Ag4CrO4 (Cmcm, #63) by ML-r2SCAN+U shifted to the HSE06 gap → predicted offset of the absorption onset above the band gap 0.28 eV